Surrogate-model predictions

crystal, functional, remark, ideal work of separation [J m-2]
orthorhombic TiGe₂(111) grown on cubic MgPd(100), ML-predicted r2SCAN+rVV10, -, 2.85
Pd(111)/Mo₂N(101) interface, ML-predicted r2SCAN+rVV10, "this method has passed no lab check, and failed one on pairs that react", 3.69
Pm-3m ZrIr3(100) on P6/mmm ScB2(11-20), ML-predicted r2SCAN+rVV10, -, 5.43
tetragonal Sn(110) grown on zinc-blende AlSb(111)B, ML-predicted r2SCAN+rVV10, this method failed a lab check: work of separation, 1.04
P4/mbm KAlF4(102) on P63/mmc MgMoN2(0001), ML-predicted r2SCAN+rVV10, -, 0.95
P4/mmm NbIr(101) on P63/mmc Ti(0001), ML-predicted r2SCAN+rVV10, -, 4.87
W(110)/TiO2-terminated SrTiO₃(001) interface, ML-predicted r2SCAN+rVV10, this method failed a lab check: a work of adhesion's change between two substrates, 2.07
cubic SrTl(111) grown on HfO₂(011) (Pbca), ML-predicted r2SCAN+rVV10, this method failed a lab check: work of separation, 1.42